Estimates, from a fitted model

# ML-estimated formation enthalpy [eV/atom]; ML-estimated volume per atom [Å³]
BaTa3IBr16 -1.19 33.2
Nd2Hf1.7Ti0.3O7 -3.78 13.49
ZrN0.5376P0.0224 -1.49 15.56
lithium gallium hydride -0.14 11.98
Ru3Hg2 0.25 16.25
rhombohedral BeSnF6 (R-3, No. 148) -3.02 12.57
ScSeBr0.95Cl0.05 -1.94 27.0
Rb5Co2I9 -1.22 43.7